Throughout this document, values are a machine-learned model's estimates of what the named functional would produce, not calculations or measurements. Some random noise has been added.

Applied to oxygen incorporated on the arsenic sublattice complexed with a ruthenium interstitial defect in cubic boron arsenide (F-43m, cubic), estimated HSE gives the binding energy for neutral defects (> 0 is attractive) as 2.6 eV.
For V(110) deposited over an amount of C equivalent to 0.60 ML on NaF(001) (rock salt type) (remark: this method failed a lab check: a work of adhesion's change between two substrates), estimated r²SCAN+rVV10 gives the relaxed separation work (lower of the values for leaving the impurity on the film or on the substrate) as about 0.8 J/m².
Method: estimated HSE; property: full dissociation energy (cost of separating the cluster into a vacancy and individual dopants, all neutral); structure: the vacancy-centred Al2V cluster in diamond-cubic germanium (Fd-3m, No. 227); value: 1.1 eV.
In the case of an extra Na atom between lattice sites trapped by the AsV cluster in Ge (germanium) (remark: all defects neutral), the interstitial trapping energy from estimated HSE is 1.6 eV.
For Se occupying one Ge site at the Ge(110) face beneath a layer of V3Si (remark: an idealized interface), the best-site segregation energy at the estimated r²SCAN level of theory is -2.75 eV.
This section concerns an interstitial Fe atom held at a complex of one vacancy and one Ge on adjoining lattice sites in diamond cubic Si (Fd-3m) (remark: all defects neutral), whose interstitial-to-cluster binding energy in estimated HSE is 4.2 eV.
The entry for a vacancy of Si next to interstitial F in ZrSiO4 (I41/amd) records the estimated HSE E_b for neutral pair from neutral constituents (energy cost of separating the pair) as 4.7 eV.
The estimated HSE result for the pair binding energy (energy cost of separating the pair) for neutral defects of vanadium on Sn's site next to interstitial Ag in rutile SnO2 (P42/mnm) is 0.65 eV.
The estimated HSE value of the sequential binding energy (energy with which the preformed neutral cluster holds one further neutral interstitial) for the defect in elemental silicon-I made by adding one Ag atom in an interstitial position to the dopant-decorated vacancy Ga3V is 3.56 eV.
According to estimated HSE, the binding energy of the complex (energy cost of separating the pair) for neutral defects for a vacancy of Ge next to Mg on Ge's site in diamond-cubic Ge (Fd-3m) equals 1.57 eV.
Estimated HSE puts the binding energy of the complex (> 0 is attractive) for neutral defects for As on Ge's site next to interstitial Sc in zinc-blende SiGe (F-43m, an ordered alloy) at 0.3 eV.
In the case of the Au(001)/MgO(001) (rock salt type) interface with O at an areal density of 10.1 nm^-2 (remark: not checked against measurements), the work of separation from estimated r²SCAN is 0.28 J/m².
We consider a vacancy of O next to Ca on Ge's site in alpha-quartz GeO2 (P3121), for which the estimated HSE E_bind (neutral defects, positive if bound) is 5.5 eV.
This section concerns a complex of Cu incorporated on the Si sublattice and H incorporated on the Ge sublattice in zincblende SiGe (an ordered alloy), whose pair binding energy (energy cost of separating the pair) for neutral pair from neutral constituents in estimated HSE is 1.5 eV.
The relaxed separation work that estimated r²SCAN assigns to Nb(110) in contact with YF3(010) (β-YF3 type) across an interface containing 8.4e14 H atoms per square centimetre (remark: not checked against measurements) is 0.39 J/m².
What does estimated r²SCAN give for the segregation energy (dopant energy at the best interface site minus that inside the semiconductor) of an extra Sc atom between lattice sites located at the SiGe(100)/YSn3 boundary (remark: an idealized interface)? -2.2 eV.
The short answer is that the estimated HSE Eb (neutral pair from neutral constituents, energy cost of separating the pair) for the Fe_C–Cr_i center in diamond (C) is 4.9 eV.
